# Predictions of a model fitted to DFT for known or invented materials (not first-principles results)

[ML-r²SCAN] Sm on top of β-Ga2O3(100): interfacial energy σ = -6.56 J/m2
[ML-r2SCAN with HSE06 band edges] IrGe on c-BN(001) (remark: this method failed a lab check): electron barrier height = 3.51 eV
[ML-r2SCAN+rVV10] Tl3Y3(BS3)4 [P63mc], (10-10) surface: ionization potential = 5.67 eV
[ML-r²SCAN] rhombohedral Ga3PdSi [R-3m, #166]: predicted energy gap = 0.00 eV
[ML-r2SCAN+rVV10] monoclinic MgBr2·2H2O [C2/m, #12]: mh = 1.67 m_0
[an ML model of a dielectric-dependent hybrid + SOC] β-Al0.75In0.25GaO3–β-(Al0.25Ga0.75)2O3 heterointerface on β-Al0.5In0.5GaO3(001) (remark: this method failed a lab check): conduction band step from β-Al0.75In0.25GaO3 to β-Al0.5Ga1.5O3 = -0.11 eV
[ML-r²SCAN] Cd4BeS5 [I-4m2], (101) surface: surface energy per unit area = 0.53 J/m2
[ML-r2SCAN+U and HSE06] orthorhombic Cl8MnTl5 [Cmmm, #65]: optical dielectric constant = 4.26